Values estimated by a neural network for possibly hypothetical materials.

Calculations on amorphous S-Se-Te-Ge (23 at.% Se, 19 at.% Te and 16 at.% Ge, balance S) with ML-DFT (r2SCAN) (remark: a learned potential made the glass) yield a static dielectric constant of 9.9.

With ML-r2SCAN+rVV10 with HSE06 band edges, we obtain for Al on Ga's site in InGa2As3 in Cc (remark: further charges may be stable) a transition level above valence band (0/-1) of 1.50 eV.

With ML-r2SCAN+rVV10 with HSE06 band edges, we obtain for As on S's site in CsTmS2 in R-3m (in the growth that favours it most) (remark: further charges may be stable) a formation energy with Fermi level in mid gap of 1.39 eV.

Calculations on a neutral sulfur vacancy defect in cubic Hg$_3$ZnS$_4$ (mercury zinc sulfide) in P$\bar{4}$3m (in the sulfur-rich limit) with ML-hybrid DFT (HSE06) yield a formation energy of 1.54 eV.